Surrogate-model predictions

m-hafnium oxide, Sc–Fe defect pair (Sc_Hf–Fe_i) | ML-HSE06 (remark: shallow levels aren't counted) | triple acceptor level (-2/-3) above E_v 5.67 eV